Surrogate-model predictions

surrogate DFT-HSE06 run on wurtzite GaN (No. 186), Si–F complex (Si(N)–F(N)) (remark: shallow levels aren't counted) finished: transition level above valence band (+2/+1) = 0.56 eV
surrogate DFT-HSE06 run on 4H-SiC (No. 186), Sc–Cl complex (Sc(Si)–Cl(C)) (remark: shallow levels aren't counted) finished: transition level above valence band (0/-1) = 2.84 eV
surrogate DFT-HSE06 run on wurtzite ZnO (P63mc), Li on Zn's site next to Zn on O's site (remark: shallow levels aren't counted) finished: transition level above valence band (+4/+3) = 0.24 eV
estimated DFT-HSE06 run on monoclinic ZrO2 (No. 14), Sc–P complex (Sc(Zr)–P(O)) (remark: shallow levels aren't counted) finished: transition level above valence band (+1/-2) = 2.83 eV
surrogate DFT-HSE06 run on zinc-blende SiGe (F-43m), Mg on Si's site next to Sn on Ge's site, an ordered alloy (remark: shallow levels aren't counted) finished: transition level above valence band (0/-1) = 0.27 eV
ML-DFT-HSE06 run on InGaZnO4 (P2/m), Mn on Ga's site next to a vacancy of Ga, an ordered alloy (remark: shallow levels aren't counted) finished: transition level above valence band (-1/-2) = 1.64 eV
ML-predicted DFT-HSE06 run on ordered Hf0.5Zr0.5O2 (No. 7), Re–C complex (Re(Hf)–C(O)), ordered mixed crystal (remark: shallow levels aren't counted) finished: transition level above valence band (0/-1) = 3.59 eV
surrogate DFT-HSE06 run on Si2N2O (No. 36), Co–Cl complex (Co(i)–Cl(O)) (remark: shallow levels aren't counted) finished: transition level above valence band (0/-1) = 5.81 eV
surrogate DFT-HSE06 run on diamond cubic Si (No. 227), Mn–C complex (Mn(i)–C(Si)) (remark: shallow levels aren't counted) finished: transition level above valence band (+2/+1) = 0.25 eV
surrogate DFT-HSE06 run on ZrSiO4 (No. 141), Y–Nb complex (Y(Si)–Nb(Si)) (remark: shallow levels aren't counted) finished: transition level above valence band (0/-1) = 4.91 eV
estimated DFT-HSE06 run on m-HfO2, C–B complex (C(O)–B(Hf)) (remark: shallow levels aren't counted) finished: transition level above valence band (+5/+3) = 2.02 eV
estimated DFT-HSE06 run on hexagonal La2O3, H–Sn complex (H(i)–Sn(La)) (remark: shallow levels aren't counted) finished: transition level above valence band (+2/0) = 3.06 eV
ML-estimated DFT-HSE06 run on alpha-quartz SiO2 (P3221), N on O's site next to Sc on Si's site (remark: shallow levels aren't counted) finished: transition level above valence band (-1/-2) = 5.22 eV
ML-estimated DFT-HSE06 run on w-AlN, W–Cl complex (W(Al)–Cl(N)) (remark: shallow levels aren't counted) finished: transition level above valence band (+2/+1) = 3.46 eV
ML-estimated DFT-HSE06 run on beta-Ga2O3 (No. 12), K–Cl complex (K(i)–Cl(i)) (remark: shallow levels aren't counted) finished: transition level above valence band (+2/+1) = 2.42 eV
ML-DFT-HSE06 run on rutile SnO2 (No. 136), P–Li complex (P(O)–Li(Sn)) (remark: shallow levels aren't counted) finished: transition level above valence band (+1/0) = 2.28 eV